ML-r²SCAN predicts that Ir at infinite dilution in zirconium (Zr) in P6₃/mmc, no. 194 has an E_sol relative to the pure solute element of -0.59 eV.
ML-r²SCAN predicts that V12Ga3Sb in Pmmm has a formation energy of -0.23 eV per atom.
ML-HSEsol gives Cu4 Na8 O7 S1 in Cmcm, no. 63 a static relative permittivity of 7.8.
ML-r²SCAN predicts that amorphous Si₀.₆La₀.₃Ta₀.₁OxNy (N/(N+O) = 0.11) (remark: a learned potential made the glass) has an energy of formation per atom of -2.95 eV per atom.
ML-HSE06 + spin-orbit coupling predicts that the In₀.₉₃₇₅Ga₀.₀₆₂₅As₀.₉₃₇₅Sb₀.₀₆₂₅–In₀.₁₂₅Ga₀.₈₇₅As₀.₃₁₂₅Sb₀.₆₈₇₅ heterointerface, strained to In₀.₃₇₅Ga₀.₆₂₅As (001) (remark: this method failed a lab check) has a conduction-band offset (In₀.₁₂₅Ga₀.₈₇₅As₀.₃₁₂₅Sb₀.₆₈₇₅ minus In₀.₉₃₇₅Ga₀.₀₆₂₅As₀.₉₃₇₅Sb₀.₀₆₂₅) of 0.72 eV.
ML-r2SCAN+rVV10 gives amorphous Sb26Ge7Ga67 (remark: a learned potential made the glass) an elastic modulus of 59 GPa.
ML-r2SCAN+rVV10 gives C5H8P2O2 in Pnma an electron effective mass m* of 2.9 m₀.
ML-r2SCAN+rVV10 predicts that the C15 YNi₂(100)/cubic PtSn₂(111) interface (remark: this method failed a lab check) has a W_sep of 2.48 J/m2.